TiCoAu [Pmmn]; ML-r²SCAN; bulk resistivity at room temperature 36.7 μΩ cm